amorphous germanium-silicon-tellurium-sulfur (12 at.% Ge, 11 at.% Si, 9 at.% Te and 68 at.% S) | ML-r2SCAN+rVV10 (remark: a learned potential made the glass) | density 2.6 g/cm³
a-Al20.1La12.6Sr9.2O58.2 | ML-r2SCAN+rVV10 (remark: a learned potential made the glass) | density 4.5 g/cm³
amorphous germanium-tellurium-selenium (12 at.% Ge, 43 at.% Te and 45 at.% Se) | ML-r2SCAN+rVV10 (remark: a learned potential made the glass) | density 4.9 g/cm³
amorphous P54N28Co18 | ML-r2SCAN meta-GGA (remark: a learned potential made the glass) | density 4.1 g/cm³